These calculated values have been blurred a little, so none is exact.

The metastable transition level ε(0/+) measured from the VBM for N on O's site in hexagonal La2O3 (P-3m1), according to approximate PBE0, is 2.20 eV.
The metastable transition level ε(2+/3+) measured from the VBM obtained with approximate HSE06 for the S–Li complex (S$_\text{O}$–Li$_\text{i}$) in monoclinic hafnium oxide (P2$_{1}$/c) (remark: a level of S_O–Li_i may be missing) is 2.64 eV.
Entry for the N–H complex (N$_\text{O}$–H$_\text{i}$) in rutile tin dioxide (P4$_{2}$/mnm) (remark: N_O–H_i(+5) may not be converged; the host may rearrange around N_O–H_i(+5)): approximate HSE06 metastable transition level ε(4+/5+) measured from the VBM = 1.0 eV.
With approximate r²SCAN, the metastable transition level ε(+/2+) measured from the VBM for the P–P complex (P$_\text{C}$–P$_\text{Si}$) in 4H-silicon carbide is 1.9 eV.
If you need the metastable transition level ε(4+/5+) measured from the VBM for the N–Y complex (N$_\text{O}$–Y$_\text{Ti}$) in anatase titanium dioxide (remark: N_O–Y_Ti(+4) has rearranged away from the named sites; N_O–Y_Ti(+4) may not be converged; the host may rearrange around N_O–Y_Ti(+4)), approximate r²SCAN gives 0.33 eV.
For the metastable transition level ε(0/+) measured from the VBM for the Al–Al complex (Al$_\text{Zn}$–Al$_\text{Zn}$) in zincblende zinc sulfide (F$\bar{4}$3m), the approximate r²SCAN value is 3.0 eV.
The metastable transition level ε(2+/3+) measured from the VBM that approximate r²SCAN assigns to the Sn–vacancy complex (Sn$_\text{Ga}$–V$_\text{O}$) in β-gallium oxide (remark: Sn_Ga–v_O(+3) has rearranged away from the named sites) is about 2.14 eV.
With approximate PBE0, the metastable transition level ε(3-/2-) measured from the VBM for the Ta–vacancy complex (Ta$_\text{Zr}$–V$_\text{O}$) in monoclinic zirconia (P2$_{1}$/c) is 5.66 eV.
As for F on O's site next to a vacancy of O in α-quartz GeO2 (P3121), the metastable transition level ε(-/0) measured from the VBM with approximate HSE06 comes out at about 3.79 eV.
The approximate r²SCAN data give the metastable transition level ε(3+/4+) measured from the VBM for the Cl–F complex (Cl$_\text{O}$–F$_\text{O}$) in monoclinic zirconia (P2$_{1}$/c) as about -0.86 eV.
The table lists the approximate HSE06 metastable transition level ε(-/0) measured from the VBM for Mg on Hf's site next to interstitial H in monoclinic HfO2 (P21/c) as about 0.7 eV.
